ML estimates for materials that may not exist.

crystal, method, remark, ε(0)
melt-quenched amorphous bismuth aluminum lanthanum niobium oxide (Bi0.59Al0.2La0.15Nb0.06O1.56), ML-DFT (r2SCAN), a learned potential made the glass, 22.1
amorphous Ti76Zr24 oxide, ML-DFT (r2SCAN), a learned potential made the glass, 29.8
amorphous Zr46Hf30La24 oxide, ML-DFT (r2SCAN), a learned potential made the glass, 22.9
melt-quenched amorphous aluminum yttrium hafnium titanium oxide (Al0.54Y0.17Hf0.17Ti0.12O1.645), ML-DFT (r2SCAN), a learned potential made the glass, 14.1